ML estimates for possibly hypothetical materials.

Calculations on a-Al35.6Li7.3O57.1 with ML-r2SCAN+rVV10 (remark: a learned potential made the glass) yield a formation energy of -3.13 eV/atom.

With ML-DFT-r2SCAN, we obtain for In and Ru on each other's sites in InRuO4 (P21/c) (charge: 0) an energy to exchange two nearby atoms of 0.80 eV.

With an ML model of a dielectric-dependent hybrid with spin–orbit coupling, we obtain for the interface of β-Ga1.5In0.5O3 with β-AlGa0.5In0.5O3 on β-Ga2O3(001) (remark: this method failed a lab check) a hole barrier from the first layer into the second of 0.11 eV.

With ML-DFT-r2SCAN, we obtain for the (10-1) surface of Zn5Se6 (C2/m) a surface energy of 0.29 J/m2.